Estimates for ideal, clean interfaces

Within surrogate r2SCAN+rVV10, a hexagonal MoN(11-20)/A15 Cr3Si(111) junction is found to have a work of separation of 4.75 J m-2.
P63/mmc Ta2AlC(0001) on P4/nmm ZrS(001) was studied in surrogate r2SCAN+rVV10, where its work of separation equals 2.71 J m-2.